Estimated by a model fitted to DFT

{"formula": "gallium(III) nitride", "case": "lanthanum–calcium defect pair (La_Ga–Ca_Ga)", "xc": "surrogate HSE06 hybrid DFT", "Eb (EF at midgap, energy released on pairing) [eV]": -0.03}
{"formula": "wurtzite ZnO", "sg": "P63mc", "case": "P on O's site next to interstitial Mn", "xc": "ML-estimated HSE06 hybrid DFT", "Eb (P_O⁰ + Mnᵢ⁺² ⇌ (P_O-Mnᵢ)⁺², energy released on pairing) [eV]": 1.72}
{"formula": "silicon carbide", "sg": "P6₃mc", "case": "vacancy-mediated chlorine diffusion on the carbon sublattice, 4H, q=+2", "xc": "ML-predicted r2SCAN meta-GGA", "migration barrier [eV]": 4.15}
{"formula": "tetragonal SrTiO3", "sg": "I4/mcm", "case": "Li on Sr's site next to interstitial Sr", "xc": "surrogate HSE06 hybrid DFT", "remark": "shallow levels aren't counted", "charge-state transition level (+2/+1) referenced to the VBM [eV]": 0.31}
{"formula": "rutile stannic oxide", "sg": "P4₂/mnm", "case": "copper–carbon defect pair (Cuᵢ–C_O)", "xc": "surrogate HSE06 hybrid DFT", "remark": "shallow levels aren't counted", "charge-state transition level (+3/+1) referenced to the VBM [eV]": 2.09}
{"formula": "ZrO2", "sg": "P21/c", "case": "Co migration by the interstitial mechanism, monoclinic, charge 0", "xc": "estimated r2SCAN meta-GGA", "migration barrier [eV]": 2.02}
{"formula": "α-quartz SiO2", "sg": "P3221", "case": "Ga on Si's site next to interstitial C", "xc": "surrogate HSE06 hybrid DFT", "remark": "shallow levels aren't counted", "charge-state transition level (+1/0) referenced to the VBM [eV]": 3.61}
{"formula": "germania", "sg": "P3₁21", "case": "diffusion of interstitial silver, α-quartz, q=+2", "xc": "ML-predicted r2SCAN meta-GGA", "migration barrier [eV]": 0.25}